Surrogate-model predictions

* MgSiAs<sub>2</sub>(100)/rhombohedral Al<sub>2</sub>O<sub>3</sub>(11-23) interface: ML-predicted r2SCAN+rVV10 work of separation 1.81 J/m²
* Cu<sub>3</sub>NbSe<sub>4</sub>(110)/LaTaO<sub>4</sub>(100) interface: ML-predicted r2SCAN+rVV10 work of separation 0.76 J/m²
* hexagonal Co(0001)/MoSi<sub>2</sub>(101) interface: ML-predicted r2SCAN+rVV10 work of separation 4.28 J/m²
* R-3m Bi(01-15) on R-3m YOF(01-12): ML-predicted r2SCAN+rVV10 (remark: this method failed a lab check: work of separation) work of separation 0.3 J/m²
* I4/mmm ZrH2(101) on Im-3m Cr(111): ML-predicted r2SCAN+rVV10 work of separation 2.56 J/m²
* Hf<sub>2</sub>Si(101)/TiO(001) interface: ML-predicted r2SCAN+rVV10 work of separation 2.47 J/m²
* Cu<sub>2</sub>ZnSnS<sub>4</sub>(001)/Na<sub>2</sub>S<sub>5</sub>(001) interface: ML-predicted r2SCAN+rVV10 work of separation 0.67 J/m²
* BeSe(110)/Bi<sub>4</sub>Si<sub>3</sub>O<sub>12</sub>(110) interface: ML-predicted r2SCAN+rVV10 work of separation 0.87 J/m²